Task: estimate the ML-RPBE result for a (100)-oriented Al₃Fe surface (Pm3̄m).
Answer: adsorption energy of C by RPBE 2.38 eV

Task: estimate the ML model of the study of adsorption in HSE06 (starting from r2SCAN's structures) result for a (100)-oriented PtAcGe₃ surface (I4mm).
Answer: adsorption energy of H by HSE06 -0.15 eV

Task: estimate the ML-RPBE result for the (100) surface of RuS6 (P21/c).
Answer: adsorption energy of COOH by RPBE 0.43 eV

Task: estimate the ML-DFT (r2SCAN) result for a (110)-oriented Ni₂Pt₃ surface (Cmcm).
Answer: adsorption energy of CO by r2SCAN -1.79 eV

Q: What does ML-RPBE give for the (100) surface of Au2GeP2 (C2/m)?
A: The adsorption energy of N by RPBE is 0.99 eV.

Q: What does ML-RPBE give for a (010)-oriented La₂InAs₃ surface (Pmn2₁)?
A: The adsorption energy of C by RPBE is 3.79 eV.

Q: What does ML-DFT (r2SCAN) give for a (010)-oriented Pt₄Pd₂Zn₄S surface (Immm)?
A: The adsorption energy of O by r2SCAN is 1.50 eV.

Task: estimate the ML model of the study of adsorption in HSE06 (starting from r2SCAN's structures) result for a (102)-oriented HfGaSe surface (P4/nmm).
Answer: adsorption energy of H by HSE06 -0.61 eV

Task: estimate the ML model of the study of adsorption in HSE06 (starting from r2SCAN+rVV10's structures) result for the (20-1) surface of K3Sc6Ge3MoS15 (P21/c).
Answer: adsorption energy of O by HSE06 0.35 eV

Q: What does ML-RPBE give for a (113)-oriented MgScLa₂O surface (P4/mmm)?
A: The adsorption energy of O by RPBE is -3.18 eV.

Task: estimate the ML-RPBE result for a (130)-oriented Ti₄GeN₂ surface (Cmcm).
Answer: adsorption energy of S by RPBE -2.76 eV

Q: What does ML-DFT (r2SCAN) give for a (105)-oriented NbTi₄N₅ surface (Immm)?
A: The adsorption energy of OH by r2SCAN is -1.53 eV.

Q: What does ML-RPBE give for a (010)-oriented Cu₂NiBa₃ surface (Cmcm)?
A: The adsorption energy of H by RPBE is -0.40 eV.

Q: What does ML-DFT (r2SCAN) give for a (112̄1)-oriented LuBaHO₂ surface (P3₁)?
A: The adsorption energy of CO by r2SCAN is -0.88 eV.

Task: estimate the ML-RPBE result for a (101)-oriented In₅RhY surface (P4/mmm).
Answer: adsorption energy of O by RPBE -0.72 eV

Q: What does ML-RPBE give for the (101) surface of MoIn (P1)?
A: The adsorption energy of H by RPBE is -0.36 eV.